Formula & Symmetry & Functional & Result \\
\hline
Sc$_6$Ge & Pbcm & ML-r2SCAN & room-temperature resistivity 205 μΩ cm \\
V$_6$Ga$_2$C & I4/mmm & ML-r2SCAN & mean linear CTE at 300 K 7 10⁻⁶/K \\